Nb2Te3S (P3m1)
functional: ML-r2SCAN+rVV10
αs (opaque sample): 61.9 %